ML estimates for real and hypothetical materials:

Calculations on Pnma BiCuS2(001) on F-43m SiGe(110) with ML-r2SCAN+rVV10 (remark: this method failed a lab check) yield a work of separation of 1.2 J/m².

With an ML model of a dielectric-dependent hybrid + spin-orbit coupling, we obtain for SrZr0.75Sn0.25O3/Ba0.5Pb0.5SnO3 on LaScO3(001) (remark: this method failed a lab check) a hole barrier from the first layer into the second of -0.6 eV.